Estimates, from a fitted model

# ML-estimated thermal conductivity [W/(cm K)]; ML-estimated formation enthalpy [eV atom⁻¹]; ML-estimated point of fusion [kelvins]
AlC3KO8 = 0.0240, -2.04, 916
KBa5MnBi4 = 0.0071, -0.90, 1281
LiSc3Pd2O6 = 0.386, -2.74, 1919
Al2GeO5 = 0.085, -2.93, 1983
KZnBiP2O8 = 0.0122, -2.20, 1211
GdH3S3 = 0.0160, -0.99, 786
AlS0.1Te0.9 = 0.0252, -0.56, 1104
As3KSi2 = 0.0474, -0.36, 1083